Within ML-r²SCAN, In2AuO (space group C2/m) is found to have a λ × ρ0 of 20 ×10⁻¹⁶ Ω m².

Ge2Ni4Y (space group I4/mcm) was studied in ML-r²SCAN, where its λ × ρ0 equals 14 ×10⁻¹⁶ Ω m².

CoNi7Pt16Sn8Sr8 (space group Pm) was studied in ML-r²SCAN, where its λ × ρ0 equals 29 ×10⁻¹⁶ Ω m².

BaAl2Sb2 (space group P4/nmm) was studied in ML-r²SCAN, where its λ × ρ0 equals 28 ×10⁻¹⁶ Ω m².

GaSr3Zn3 (space group C2/m) was studied in ML-r²SCAN, where its λ × ρ0 equals 25 ×10⁻¹⁶ Ω m².

Within ML-r²SCAN+rVV10, NbTe12V5 (space group C2/m) is found to have a λ × ρ0 of 49 ×10⁻¹⁶ Ω m².

Within ML-r²SCAN, CuRh6Ti5 (space group Cmmm) is found to have a λ × ρ0 of 13 ×10⁻¹⁶ Ω m².

Ga2GeLa2 (space group P4/mbm) was studied in ML-r²SCAN, where its λ × ρ0 equals 33 ×10⁻¹⁶ Ω m².

Within ML-r²SCAN, AgGa13Gd3La4Y2 (space group P63/mmc) is found to have a λ × ρ0 of 31 ×10⁻¹⁶ Ω m².

CaCu8In3 (space group R3m) was studied in ML-r²SCAN, where its λ × ρ0 equals 13 ×10⁻¹⁶ Ω m².

Ag4AlCa3Zn (space group R3m) was studied in ML-r²SCAN, where its λ × ρ0 equals 17 ×10⁻¹⁶ Ω m².

Within ML-r²SCAN, AgBaPdSi2 (space group P4/nmm) is found to have a λ × ρ0 of 14 ×10⁻¹⁶ Ω m².

Nb3In2PtO8 (space group I41/a) was studied in ML-r²SCAN, where its λ × ρ0 equals 58 ×10⁻¹⁶ Ω m².

Within ML-r²SCAN, Np3Pd (space group Pnma) is found to have a λ × ρ0 of 28 ×10⁻¹⁶ Ω m².

AgMgZn3 (space group C2/c) was studied in ML-r²SCAN, where its λ × ρ0 equals 13 ×10⁻¹⁶ Ω m².

AlMg4Sc3 (space group I4/mmm) was studied in ML-r²SCAN, where its λ × ρ0 equals 20 ×10⁻¹⁶ Ω m².

Within ML-r²SCAN, Co12Cu9InSi2 (space group I4mm) is found to have a λ × ρ0 of 13 ×10⁻¹⁶ Ω m².

CrPt6Zn (space group P4/mmm) was studied in ML-r²SCAN, where its λ × ρ0 equals 9 ×10⁻¹⁶ Ω m².

Al4Ba3Ca3Sn6 (space group Cmcm) was studied in ML-r²SCAN, where its λ × ρ0 equals 129 ×10⁻¹⁶ Ω m².

Ge2PdY (space group I41/amd) was studied in ML-r²SCAN, where its λ × ρ0 equals 22 ×10⁻¹⁶ Ω m².

Within ML-r²SCAN+rVV10, As16Co3 (space group P2221) is found to have a λ × ρ0 of 81 ×10⁻¹⁶ Ω m².

Within ML-r²SCAN, CaCu7La6Na6Sr (space group Cmcm) is found to have a λ × ρ0 of 30 ×10⁻¹⁶ Ω m².

Within ML-r²SCAN, In3Sr (space group P63/mmc) is found to have a λ × ρ0 of 16 ×10⁻¹⁶ Ω m².

NiPtTi6 (space group Pm-3) was studied in ML-r²SCAN, where its λ × ρ0 equals 17 ×10⁻¹⁶ Ω m².

EuRbS2 (space group R-3m) was studied in ML-r²SCAN+rVV10, where its λ × ρ0 equals 75 ×10⁻¹⁶ Ω m².

HgMg2Sr (space group Cmcm) was studied in ML-r²SCAN, where its λ × ρ0 equals 19 ×10⁻¹⁶ Ω m².

AlAu4BaIn2 (space group R-3m) was studied in ML-r²SCAN, where its λ × ρ0 equals 17 ×10⁻¹⁶ Ω m².

ScTa4C5 (space group I4/m) was studied in ML-r²SCAN, where its λ × ρ0 equals 11 ×10⁻¹⁶ Ω m².

La5Rh3Sr (space group P2/m) was studied in ML-r²SCAN, where its λ × ρ0 equals 34 ×10⁻¹⁶ Ω m².

Within ML-r²SCAN+rVV10, Y5PtTe4 (space group I4/mmm) is found to have a λ × ρ0 of 28 ×10⁻¹⁶ Ω m².

CaIr (space group P63/mmc) was studied in ML-r²SCAN, where its λ × ρ0 equals 16 ×10⁻¹⁶ Ω m².

Within ML-r²SCAN, GaLaMg2Ni (space group I4mm) is found to have a λ × ρ0 of 13 ×10⁻¹⁶ Ω m².